# Approximate values from a learned model for real and hypothetical materials (not calculations)

When Ta3GdS9 (C2/m, #12) is calculated with ML-r²SCAN shifted to the HSE06 gap, the α_dir(589 nm) is 11 per μm. When Au3Co6Ga5Na2 (I4/mmm, #139) is calculated with ML-r²SCAN, the L* is 78. When AuMnAs (P312, #149) is calculated with ML-r²SCAN, the spin polarization of the current is 30 %. We ran ML-r²SCAN on HfAl5La3O14 (P321, #150) and found that its minimum phonon thermal conductivity is 1.4 W m-1 K-1. We ran ML-r²SCAN on Ir2CoMgN (P4/mmm, #123) and found that its average imaginary part of the interband relative permittivity (800–2500 nm) is 38. When AlLi6Ba2Fr3 (Fm-3m, #225) is calculated with ML-r²SCAN, the fraction of incident sunlight absorbed by an opaque specimen is 41 %. When ZnFe4TeMoO12 (P-1, #2) is calculated with ML-HSE, the below-gap reflectance is 0.14. When SrRb2CO4 (I-4, #82) is calculated with ML-r²SCAN, the theoretical density is 3.7 g/cm3.